Machine-learning estimates, not calculations

surrogate r2SCAN+rVV10 gives Ti2O (10-10) (P-3m1) grown on RbO (011) (Immm) (remark: this method failed a lab check: work of separation) a separation work of 0.54 J/m2. surrogate r2SCAN+rVV10 predicts that Be (0001) on top of O-ended delafossite-type PdCoO2 (0001) (remark: this method has passed no lab check, and failed one on pairs that react) has an ideal work of separation (W_sep) of 3.67 J/m2. surrogate r2SCAN+rVV10 predicts that HfRu (110) (Pm-3m) grown on CuI (110) (F-43m) (remark: this method failed a lab check: work of separation) has a separation work of 1.53 J/m2. surrogate r2SCAN+rVV10 gives LiO (0001) (P6_3/mmc) grown on TcP3 (100) (Pnma) a separation work of 3.45 J/m2.